Estimates, from a fitted model

Columns: ML-estimated high-frequency dielectric constant; ML-estimated highest phonon frequency [cm⁻¹]; ML-estimated formation enthalpy [eV/atom]
In0.73Ga0.27N is 6.4 655 -0.24
Cs3Be2Si2AsP4 is 6.4 640 -0.57
Rb0.8Cs0.2N3 is 2.64 2028 -0.02
K2O2Zn is 2.87 569 -1.60